# Properties predicted by machine learning for materials that may not exist (not first-principles results)

Task: estimate the ML-r²SCAN result for the (211) surface of Y3AlTi (Pm-3m).
Answer: electron work function 3.13 eV

Task: estimate the ML-r2SCAN+rVV10 result for AuPtTe4 (P2/m, No. 10).
Answer: ΔEf -0.24 eV per atom

Task: estimate the ML-r²SCAN result for the (112) surface of Ir4PdIn5 (P4/mmm).
Answer: electron work function 4.65 eV

Task: estimate the ML-r²SCAN result for Ag9Sr2Ba (R-3m, No. 166).
Answer: shear modulus G 19.3 GPa

Task: estimate the ML-r2SCAN+rVV10 result for non-crystalline germanium-tellurium-selenium (24 at.% Ge, 16 at.% Te and 60 at.% Se) (remark: a learned potential made the glass).
Answer: material density 4.41 g/cm^3

Q: What does ML-r2SCAN+rVV10 give for non-crystalline La34.3Y9.1O39.6N17 (remark: a learned potential made the glass)?
A: The material density is 5.87 g/cm^3.

Task: estimate the ML-r²SCAN result for the (111) surface of PtGa2O6P (C2/c, No. 15).
Answer: IP 5.91 eV

Task: estimate the ML-r²SCAN result for the (210) surface of InLa3 (Pm-3n, No. 223).
Answer: electron work function 3.04 eV